Surrogate-model predictions

ML-predicted HSE06 predicts that Fe on Al's site next to a vacancy of Al in wurtzite AlN has a binding energy (attraction positive) for Fe_Al(0) + v_Al(+1) → Fe_Al–v_Al(+1) of 0.19 eV.

ML-predicted HSE06 predicts that C at a site normally held by F as a nearest neighbour of F substituting for Ca in alpha-CaF2 has a binding energy (positive if they attract) (C_F(+2) + F_Ca(0) → C_F–F_Ca(+2)) of 5.96 eV.

ML-predicted HSE06 predicts that a Be atom occupying a Hf site next to a C atom occupying an O site in monoclinic HfO2 has a binding energy (positive if they attract) (Be_Hf(-2) + C_O(+2) → Be_Hf–C_O(0)) of 3.34 eV.

ML-predicted HSE06 predicts that Cl on the O site next to a Ni_i interstitial in cubic Sc2O3 (space group Ia-3) has a binding energy (positive if they attract) (between neutral defects) of 0.6 eV.

ML-estimated HSE06 predicts that the V_N-Cu_i complex in wurtzite GaN has a binding energy (positive if they attract) (v_N(0) + Cu_i(+1) → v_N–Cu_i(+1)) of 1.47 eV.

ML-estimated HSE06 predicts that Na on Hf's site next to Zr on Si's site in hafnon, HfSiO4 has a complex binding energy with E_F at the valence band's top of 0.4 eV.

surrogate HSE06 gives F on C's site next to S on C's site in 4H-SiC a binding energy (positive if they attract) (between neutral defects) of 1.71 eV.

ML-predicted HSE06 predicts that a nearest-neighbor pair of interstitial nickel and a beryllium atom at an interstitial site in anatase (TiO2) has a binding energy of the +4 complex of -0.34 eV.

estimated HSE06 predicts that an interstitial Mn atom next to substitutional Be on the Si site in β-Si3N4 has a neutral complex dissociation energy of 6.47 eV.

ML-predicted HSE06 gives substitutional As on the In sublattice paired with Zn in place of one In atom in zinc-blende InP a binding energy (positive if they attract) (As_In(0) + Zn_In(-1) → As_In–Zn_In(-1)) of 0.06 eV.

ML-predicted HSE06 gives a nearest-neighbor pair of an O interstitial and an extra, interstitial C atom in bixbyite In2O3 (space group Ia-3) a binding energy (positive if they attract) (C_i(+4) + O_i(0) → C_i–O_i(+4)) of 0.74 eV.

estimated HSE06 gives the Mo_Al-Zr_Al complex in α-Al2O3 a binding energy (attraction positive) for Mo_Al(+2) + Zr_Al(+1) → Mo_Al–Zr_Al(+3) of -0.7 eV.

estimated HSE06 predicts that the nearest-neighbour configuration of one N atom in an interstitial position and interstitial C in monoclinic ZrO2 has a binding energy (Fermi level at the host's own trapped hole's level) of -1.45 eV.

surrogate HSE06 predicts that one O atom in an interstitial position directly beside Se substituting for O in beta-Ga2O3 (space group C2/m) has a binding energy (attraction positive) for Se_O(0) + O_i(0) → Se_O–O_i(0) of 0.38 eV.

ML-predicted HSE06 gives the Ag_Ge-Pt_Si complex in zinc-blende SiGe (an ordered alloy) a binding energy of the pair in charge state +1 of 1.22 eV.

ML-HSE06 predicts that a single Sn atom replacing Si with Al substituting for Zr as its nearest neighbour in zircon, ZrSiO4 has a binding energy evaluated at the valence band's top of 0.53 eV.